At the ML-r2SCAN meta-GGA level, amorphous Bi48Zr35Lu17 (remark: a learned potential made the glass; the modulus is about 15% above a fully relaxed glass's) shows a Young's modulus of 56 GPa.
At the ML-r2SCAN+rVV10 level, a-GePSe (atomic ratio Ge:P:Se = 14:9:77) (remark: a learned potential made the glass) shows a Young's modulus of 13.4 GPa.
According to ML-r2SCAN+rVV10, a-NiGeTe (atomic ratio Ni:Ge:Te = 18:48:34) (remark: a learned potential made the glass) has a Young's modulus of 42.1 GPa.
According to ML-r2SCAN+rVV10, a-Si–Sr–B–O–N (27.2 at.% Si, 11.6 at.% Sr, 4.3 at.% B, 25.6 at.% O and 31.3 at.% N) (remark: a learned potential made the glass) has a Young's modulus of 100 GPa.